- Ca2AlSbN4 (space group Pmn21), N vacancy: ML-DD-RSH-CAM (remark: further charges may be stable) transition level above valence band (+1/0) 2.7 eV
- monoclinic SrYF5 (space group C2/c), point defect O(F): ML-r²SCAN with HSE06 band edges (remark: further charges may be stable) transition level above valence band (+1/0) 1.9 eV
- monoclinic Zn2SiS4 (space group C2), point defect Si(i): ML-r²SCAN+rVV10 with HSE06 band edges (remark: further charges may be stable) transition level above valence band (+1/0) 2.0 eV
- monoclinic Ag2CdSiTeSe3 (space group Cm), point defect F(Te): ML-r²SCAN+rVV10 with HSE06 band edges (remark: further charges may be stable) transition level above valence band (+1/0) 1.2 eV
- Ruddlesden-Popper Ca3Ti2O7, point defect Cl(O): ML-r²SCAN with HSE06 band edges (remark: further charges may be stable) transition level above valence band (+1/0) 4.1 eV
- CoSiN2 (space group I-42d), interstitial Si: ML-hybrid DFT (HSE06) (remark: further charges may be stable) transition level above valence band (+1/0) 2.6 eV
- rhombohedral Ca3TeO6 (space group R-3), point defect v(O): ML-hybrid DFT (HSE06) (remark: further charges may be stable) transition level above valence band (+1/0) 2.5 eV
- AgAuI4 (space group I4/mcm), Au vacancy: ML-r²SCAN with HSE06 band edges (remark: further charges may be stable) transition level above valence band (+1/0) 0.3 eV
- tetragonal SnO2 (space group P42/mnm), point defect Fe(Sn): ML-PBE0 (remark: further charges may be stable) transition level above valence band (+1/0) 0.6 eV
- orthorhombic Sr5Si2N6 (space group P212121), point defect Sr(i): ML-hybrid DFT (HSE06) (remark: further charges may be stable) transition level above valence band (+1/0) 2.7 eV
- orthorhombic Ag3NbSe4 (space group Pnma), point defect Sr(Ag): ML-r²SCAN+rVV10 with HSE06 band edges (remark: further charges may be stable) transition level above valence band (+1/0) 1.4 eV
- Cd3ZnTe4 (space group P-43m), Tb on Cd's site: ML-r²SCAN+rVV10 with HSE06 band edges (remark: further charges may be stable; 4f levels left out) transition level above valence band (+1/0) 1.7 eV